Machine-learning estimates, not calculations

When P at a site normally held by O paired with a single O interstitial at nearest-neighbour distance in ferroelectric orthorhombic HfO2 is calculated with surrogate HSE06, the binding energy of the complex formed via P_O(+1) + O_i(-2) → P_O–O_i(-1) is 1.86 eV.
When a vacancy of P next to interstitial vanadium (V, which isn't a vacancy) in zinc-blende GaP (F-43m) is calculated with ML-predicted HSE06, the binding energy of the complex for neutral defects (energy cost of separating the pair) is 2.8 eV.
When P on the Y site next to Ta substituting for Y in bixbyite Y2O3 is calculated with ML-predicted HSE06, the pair binding energy at total charge -3 is 1.56 eV.
When P on N's site next to Te on N's site in wurtzite GaN is calculated with surrogate HSE06, the complex binding energy for total charge +1 is 0.05 eV.